| Compound | Symmetry | Functional | Remark | Result |
|---|---|---|---|---|
| Na5Ga2 | P1 | ML-r2SCAN+rVV10 | - | predicted band gap 0.0 eV |
| AlN/In0.125Al0.1875Ga0.6875N on AlN(0001) | - | ML-HSE06 + spin-orbit coupling | this method failed a lab check | electron barrier from the first layer into the second -1.6 eV |